Calculated results with some random noise added

## corundum (Al2O3), C–Ca complex (C_O–Ca_Al)
approximate HSE06 results
remark: the host may rearrange around C_O–Ca_Al(+2)
transition level above valence band (+2/+1): 2.32 eV

## monoclinic HfO2 (space group P21/c), Si on Hf's site next to interstitial N
approximate HSE06 results
transition level above valence band (+3/+2): 1.54 eV

## AlN, vacancy on the N sublattice
approximate HSE06 results
transition level above valence band (+2/+1): 1.41 eV

## GaAs, C–Cu complex (C_As–Cu_Ga)
approximate HSE06 results
remark: C_As–Cu_Ga(0) may not be converged
transition level above valence band (0/-1): 0.34 eV